ML estimates for known or invented materials

P63/mmc Ho(10-10) on P42/mnm NiF2(100) | ML-r2SCAN+rVV10 with HSE06 band edges (remark: this method failed a lab check; 4f levels left out) | n-type Schottky barrier height: 2.16 eV
RuO2(110) [P4_2/mnm]/InP(110) [F-43m] contact | ML-r2SCAN+rVV10 with HSE06 band edges (remark: this method failed a lab check) | n-type Schottky barrier height: 0.57 eV
Pd3Sn(110) [Pm-3m]/Ag2BaS2(10-11) [P-3m1] contact, lattice match 3 | ML-r2SCAN+rVV10 with HSE06 band edges (remark: this method failed a lab check) | n-type Schottky barrier height: 0.61 eV
P63/mmc Nb2GaC(0001) on Cmcm Sr3Sn2O7(100) | ML-r2SCAN+rVV10 with HSE06 band edges (remark: this method failed a lab check) | n-type Schottky barrier height: -0.17 eV
MgCu2(110) [Fd-3m]/NiSi3P4(100) [I-42m] contact | ML-r2SCAN+rVV10 with HSE06 band edges (remark: this method failed a lab check) | n-type Schottky barrier height: 0.53 eV
Fm-3m Ag(110) on I4/mcm CsN3(110) | ML-r2SCAN+rVV10 with HSE06 band edges (remark: this method failed a lab check) | n-type Schottky barrier height: 2.95 eV
CoSi(110) [P2_13]/MoSe2(0001) [P6_3/mmc] contact, lattice match 2 | ML-r2SCAN+rVV10 with HSE06 band edges (remark: this method failed a lab check) | n-type Schottky barrier height: 0.65 eV
ZrGe(010) [Pnma]/Ca2Si(001) [Pnma] contact | ML-r2SCAN+rVV10 with HSE06 band edges (remark: this method failed a lab check) | n-type Schottky barrier height: 0.48 eV
Rh(110) [Fm-3m]/InGaO3(0001) [P6_3/mmc] contact | ML-r2SCAN+rVV10 with HSE06 band edges (remark: this method failed a lab check) | n-type Schottky barrier height: 0.46 eV
Ti3InN(110) [Pm-3m]/BaSnF6(10-10) [R-3] contact | ML-r2SCAN+rVV10 with HSE06 band edges (remark: this method failed a lab check) | n-type Schottky barrier height: 0.69 eV
Cu(110) [Fm-3m]/Ca2Si(100) [Pnma] contact | ML-r2SCAN+rVV10 with HSE06 band edges (remark: this method failed a lab check) | n-type Schottky barrier height: 0.22 eV
Fm-3m HoAs(100) on C2/m Al2O3(100) | ML-r2SCAN+rVV10 with HSE06 band edges (remark: this method failed a lab check; 4f levels left out) | n-type Schottky barrier height: 2.32 eV